Predictions of a model fitted to DFT for possibly hypothetical materials (not calculations)

According to ML-r2SCAN+U, the (201) surface of Y8MgNi3F32 in C2/m has a γ_surf of 0.6 J m⁻².

According to ML-r2SCAN, a (112)-oriented La4Ge2N surface in I4/mmm has a γ_surf of 0.8 J m⁻².

According to ML-PBEsol, a (100)-oriented niobium nitride surface in Fm-3m has a γ_surf of 1.4 J m⁻².

According to ML-r2SCAN, a (101)-oriented BST50 surface in P4mm has a γ_surf of 1.2 J m⁻².